Approximate values from a learned model for materials that may not exist (not simulated directly).

Si26H20F2O2Se4 (space group P-1) by ML-r²SCAN+rVV10 → estimated band gap 1.77 eV